Estimates, from a fitted model

For each compound: ML-estimated atomic volume Ω [Å³ per atom]; ML-estimated modulus of rigidity [GPa]; ML-estimated bulk modulus [gigapascals]
EuTiI4 37.2 9 17
Cd3FeSe4O12 14.60 22 53
La1.2Lu0.8SiO5 13.66 57 120
KBaAsS4 28.0 10 21
Rb3Be2H7 16.80 11 16
K3Se11V2As 27.4 9 18
strontium hexafluorozirconate 16.00 22 41
TlAlO3 10.79 80 200
ErAlNi2 15.78 49 110
SbIn6 27.4 10 41
Sr6Mn5O16 (Cmce) 12.18 71 130
BaSi2Fe2O8 13.68 40 80
Rb8P5NbPb 34.4 9 20
K2RuNBr5O (P212121) 28.1 6.5 13
Cd2PtP2O7 13.11 33 90
Rb3GdEuI8 46.2 6.6 14